ML-r²SCAN gives Zn3FeAlO6 (space group R3m) (temperature: 300 K) an isotopically pure lattice thermal conductivity of 26.6 W/(m K).

ML-r²SCAN predicts that layered lithium niobite has an average lattice thermal conductivity κL at 300 K without isotope scattering (Boltzmann transport equation, r2SCAN) of 20.6 W/(m K).

ML-r²SCAN predicts that Cd2Ga2O5 (space group R3m) has an average lattice thermal conductivity κL at 300 K without isotope scattering (Boltzmann transport equation, r2SCAN) of 3.24 W/(m K).

ML-r²SCAN predicts that LaAuOS (space group P21) (temperature: 300 K) has an isotopically pure lattice thermal conductivity of 2.68 W/(m K).

ML-r2SCAN+rVV10 predicts that K4SrCl6 (space group Cmcm) (temperature: 300 K) has an isotopically pure lattice thermal conductivity of 0.96 W/(m K).

ML-r²SCAN gives Tl2HfSe3 (space group C2/m) (temperature: 300) an average lattice thermal conductivity κL at 300 K without isotope scattering (Boltzmann transport equation, r2SCAN) of 0.65 W/(m K).

ML-r²SCAN predicts that Pt2PbO6 (space group C2/c) (temperature: 300) has an average lattice thermal conductivity κL at 300 K without isotope scattering (Boltzmann transport equation, r2SCAN) of 18.2 W/(m K).

ML-r²SCAN predicts that Ba2La2MgTi3O12 (space group P1) has an average lattice thermal conductivity κL at 300 K without isotope scattering (Boltzmann transport equation, r2SCAN) of 2.12 W/(m K).

ML-r²SCAN gives SrAsO2N (space group Pmc21) (temperature: 300 K) an isotopically pure lattice thermal conductivity of 2.38 W/(m K).

ML-r²SCAN gives Rb6Lu2P4Au2O19 (space group P21/m) (temperature: 300 K) an isotopically pure lattice thermal conductivity of 0.87 W/(m K).

ML-r²SCAN predicts that ZnZrSb2O8 (space group Pca21) (temperature: 300 K) has an isotopically pure lattice thermal conductivity of 7.2 W/(m K).

ML-r2SCAN+rVV10 predicts that RbMg4P3 (space group P4/mmm) has an average lattice thermal conductivity κL at 300 K without isotope scattering (Boltzmann transport equation, r2SCAN) of 3.3 W/(m K).

ML-r²SCAN predicts that Er3NiGaS7 (space group P63) (temperature: 300 K) has an isotopically pure lattice thermal conductivity of 1.65 W/(m K).

ML-r²SCAN gives FrK2Sc(PO4)2 (space group P-3m1) (temperature: 300 K) an isotopically pure lattice thermal conductivity of 1.51 W/(m K).

ML-r2SCAN+U predicts that ZnPdF6 (space group R-3) (temperature: 300 K) has an isotopically pure lattice thermal conductivity of 7.5 W/(m K).

ML-r2SCAN+rVV10 predicts that gallium monosulfide (GaS) (space group Pnnm) has an average lattice thermal conductivity κL at 300 K without isotope scattering (Boltzmann transport equation, r2SCAN) of 12.5 W/(m K).

ML-r2SCAN+rVV10 gives MgAg2SnSb2Te7 (space group P-1) (temperature: 300) an average lattice thermal conductivity κL at 300 K without isotope scattering (Boltzmann transport equation, r2SCAN) of 0.53 W/(m K).

ML-r²SCAN predicts that Sr2Ti3O8 (space group Pmmn) has an average lattice thermal conductivity κL at 300 K without isotope scattering (Boltzmann transport equation, r2SCAN) of 3.7 W/(m K).

ML-r²SCAN predicts that Ba2ZnGe2OS6 (space group P-421m) (temperature: 300 K) has an isotopically pure lattice thermal conductivity of 2.15 W/(m K).

ML-r2SCAN+U gives HoCrTiO5 (space group Pbam) (temperature: 300 K) an isotopically pure lattice thermal conductivity of 5.4 W/(m K).

ML-r²SCAN predicts that Sc2CuSbS4 (space group I-42m) (temperature: 300 K) has an isotopically pure lattice thermal conductivity of 2.08 W/(m K).

ML-r²SCAN predicts that AuBS2 (space group P21) (temperature: 300 K) has an isotopically pure lattice thermal conductivity of 2.02 W/(m K).

ML-r²SCAN gives Cs4Cd2PbSn (space group P2221) (temperature: 300) an average lattice thermal conductivity κL at 300 K without isotope scattering (Boltzmann transport equation, r2SCAN) of 0.273 W/(m K).

ML-r²SCAN gives ordered Ba0.8Sr0.2O2 (space group I4/m) an average lattice thermal conductivity κL at 300 K without isotope scattering (Boltzmann transport equation, r2SCAN) of 2.25 W/(m K).

ML-r2SCAN+U predicts that Zn2MnSnO6 (space group Cmm2) (at 300 K) has an isotopically pure lattice thermal conductivity of 6.8 W/(m K).

ML-r2SCAN+U predicts that In2MoO5 (space group R3) (at 300 K) has an isotopically pure lattice thermal conductivity of 5.5 W/(m K).

ML-r2SCAN+U predicts that potassium tetrasilicate (K2Si4O9) (space group P63/m) (temperature: 300 K) has an isotopically pure lattice thermal conductivity of 4.9 W/(m K).

ML-r²SCAN predicts that TiSn2O6 (space group Pnnm) (temperature: 300) has an average lattice thermal conductivity κL at 300 K without isotope scattering (Boltzmann transport equation, r2SCAN) of 17.3 W/(m K).

ML-r²SCAN gives TlAl4Sb5 (space group R3m) (temperature: 300) an average lattice thermal conductivity κL at 300 K without isotope scattering (Boltzmann transport equation, r2SCAN) of 9.1 W/(m K).

ML-r²SCAN gives CsGdMnSe3 (space group Cmcm) an average lattice thermal conductivity κL at 300 K without isotope scattering (Boltzmann transport equation, r2SCAN) of 1.36 W/(m K).

ML-r2SCAN+rVV10 gives ordered Mg0.4Cd0.2Zn0.4Se (space group I-4m2) an average lattice thermal conductivity κL at 300 K without isotope scattering (Boltzmann transport equation, r2SCAN) of 7.0 W/(m K).

ML-r2SCAN+U predicts that LiCrHf2O6 (space group P-4) (temperature: 300 K) has an isotopically pure lattice thermal conductivity of 8.1 W/(m K).